Compound & Space group & Method & Energy offset between the first and second valence bands [eV] \\
\hline
CsK2TlCl4 & P2/m & ML-r2SCAN+rVV10 & 0.883 \\
tetragonal Ra$_{5}$Lu$_{8}$Zn$_{4}$O$_{21}$ & I4/m & ML-r²SCAN & 0.016 \\
monoclinic AlTl$_{2}$Cd$_{2}$GaAg$_{2}$F$_{12}$ & C2/m & ML-r²SCAN & 0.081 \\
monoclinic Fr$_{4}$HBrCl$_{2}$ & P2/m & ML-r2SCAN+rVV10 & 1.681 \\
cubic AgBi$_{5}$Te$_{4}$Se$_{4}$ & F$\bar{4}$3m & ML-r2SCAN+rVV10 & 0.007 \\
CdP6S12H4 & Fmm2 & ML-r²SCAN & 0.004 \\
trigonal Cs$_{3}$YBi$_{2}$O$_{6}$ & P$\bar{3}$m1 & ML-r2SCAN+rVV10 & 0.209 \\
tetragonal Cs$_{2}$TlSn$_{2}$Br$_{7}$ & I4/mmm & ML-r2SCAN+rVV10 & 0.289 \\
rhombohedral RbAsCl$_{6}$ & R$\bar{3}$ & ML-r²SCAN & 0.007 \\
tetragonal LiCaCuSnS$_{4}$ & I$\bar{4}$ & ML-r2SCAN+rVV10 & 0.211 \\
PBiTe3 & Pnma & ML-r2SCAN+rVV10 & 0.005 \\
InGaSe3 & I4/m & ML-r2SCAN+U+rVV10 & 0.010 \\
NaPtRhO4 & Imma & ML-r²SCAN & 0.030 \\
monoclinic CsBeBr$_{3}$ & C2/m & ML-r2SCAN+rVV10 & 0.010 \\
Ba(H2S)(SH)2 & Pmc21 & ML-r2SCAN+rVV10 & 0.001 \\
CsMg2P5O15 & Pc & ML-r²SCAN & 0.001 \\
tetragonal ZnAu$_{2}$I$_{4}$ & I$\bar{4}$2m & ML-r2SCAN+rVV10 & 0.002 \\
triclinic GeSi$_{2}$N$_{4}$ & P$\bar{1}$ & ML-r²SCAN & 0.143 \\
triclinic LaScBSb$_{3}$Te$_{9}$ & P1 & ML-r²SCAN & 0.184 \\
triclinic BaAl$_{4}$In$_{2}$Se$_{4}$S$_{6}$ & P$\bar{1}$ & ML-r2SCAN+rVV10 & 0.060 \\
triclinic Ge$_{9}$H$_{7}$BrN$_{2}$O$_{2}$ & P$\bar{1}$ & ML-r2SCAN+rVV10 & 0.163 \\
monoclinic Ag$_{2}$ZrBr$_{6}$ & C2/c & ML-r²SCAN & 0.013 \\
orthorhombic Ba$_{4}$BiSbO$_{8}$ & Cmmm & ML-r²SCAN & 1.371 \\
Na3Li9Au4F24 & P-1 & ML-r²SCAN & 0.018 \\